Estimates for ideal, clean interfaces

Ta2N(0001) (P-31m) deposited on RuO2(101) (P4_2/mnm) by estimated r2SCAN+rVV10 => work of separation 5.78 J/m2